# Estimates from a network trained on simulations for real and hypothetical materials (not simulated directly)

ML-r2SCAN+rVV10 run on bilayer CaPSe3 (remark: this method failed a lab check) finished: W_sep = 0.215 J/m²
ML-r2SCAN+rVV10 run on ZrTeS bilayer (remark: this method failed a lab check) finished: W_sep = 0.283 J/m²
ML-r2SCAN+rVV10 run on TaAlTe4 bilayer (remark: this method failed a lab check) finished: W_sep = 0.311 J/m²
ML-r2SCAN+rVV10 run on NbFeS2 bilayer (remark: this method failed a lab check) finished: W_sep = 0.367 J/m²
ML-r2SCAN+rVV10 run on NbFeTe4 bilayer (remark: this method failed a lab check) finished: W_sep = 0.365 J/m²
ML-r2SCAN+rVV10 run on TaReTe4 bilayer (remark: this method failed a lab check) finished: W_sep = 0.347 J/m²
ML-r2SCAN+rVV10 run on SnAs2S4 bilayer (remark: this method failed a lab check) finished: W_sep = 0.297 J/m²
ML-r2SCAN+rVV10 run on Ca2CuO2Br2 bilayer (remark: this method failed a lab check) finished: W_sep = 0.274 J/m²
ML-r2SCAN+rVV10 run on Sr2CuO2Cl2 bilayer (remark: this method failed a lab check) finished: W_sep = 0.332 J/m²
ML-r2SCAN+rVV10 run on bilayer MnCl2 (remark: this method failed a lab check) finished: W_sep = 0.188 J/m²
ML-r2SCAN+rVV10 run on Ga2Si2O5(OH)4 bilayer (remark: this method failed a lab check) finished: W_sep = 0.371 J/m²
ML-r2SCAN+rVV10 run on bilayer Ti2SbTe2 (remark: this method failed a lab check) finished: W_sep = 0.382 J/m²
ML-r2SCAN+rVV10 run on Cr2S5 bilayer (remark: this method failed a lab check) finished: W_sep = 0.398 J/m²
ML-r2SCAN+rVV10 run on Sb2Se2S bilayer (remark: this method failed a lab check) finished: W_sep = 0.297 J/m²
ML-r2SCAN+rVV10 run on Ti2PTe2 bilayer (remark: this method failed a lab check) finished: W_sep = 0.371 J/m²
ML-r2SCAN+rVV10 run on Nb2GeTe4 bilayer (remark: this method failed a lab check) finished: W_sep = 0.328 J/m²